K$_{2}$Ca$_{6}$Si$_{4}$Te$_{15}$ (P1) by ML-DFT-r2SCAN => effective mass of electrons 1.1 mₑ
S$_{2}$CoMn$_{3}$(PO$_{4}$)$_{6}$ (P1) by ML-r²SCAN+U => effective mass of electrons 5 mₑ
C11H8ClN5O7 (P21/m) by ML-r²SCAN+rVV10 => effective mass of electrons 7 mₑ
lithium iodide (P3m1) by ML-r²SCAN+rVV10 => effective mass of electrons 0.4 mₑ